Predictions of a model fitted to DFT for materials that may not exist (not first-principles results)

Cl6 Cs5 Tl1 [No. 12]; ML-r2SCAN+rVV10; electron band mass 1.2 m0
Ga1 N4 P1 Zn2 [No. 7]; ML-r2SCAN+rVV10; electron band mass 0.3 m0
Fe2 Mg3 O34 Se10 V3 [No. 12]; ML-r2SCAN+U; electron band mass 26 m0
Co1 La1 O3 [No. 62]; ML-r2SCAN+U; electron band mass 1.4 m0
C13H12HgN8 [P-1]; ML-r2SCAN+rVV10; electron band mass 5 m0
Cs2CF6 [P-3m1]; ML-r²SCAN; electron band mass 0.6 m0
As2 Hg1 In2 Se7 [No. 160]; ML-r²SCAN; electron band mass 0.24 m0
CsLiYb2P2 [P21]; ML-r2SCAN+rVV10; electron band mass 0.8 m0
Ba7 F32 Ni8 Sr1 [No. 1]; ML-r2SCAN+U; electron band mass 26 m0
Ag1 Cl6 K1 Mn1 [No. 155]; ML-r2SCAN+U; electron band mass 5 m0
K2SrNi(NO2)6 [Fm-3]; ML-r2SCAN+U; electron band mass 7 m0
C$_{5}$H$_{11}$I$_{2}$O$_{3}$Mn [No. 13]; ML-r2SCAN+rVV10; electron band mass 11 m0